Estimated by a model fitted to DFT

Within estimated r2SCAN+rVV10, I-43d Y2C3(100) on P4/mmm MnAl(001) is found to have a work of separation (WoS) of 2.6 J m⁻². Within estimated r2SCAN+rVV10, Pm-3m HfRu(100) on Pm-3m ScAl3(100) is found to have a work of separation (WoS) of 4.7 J m⁻².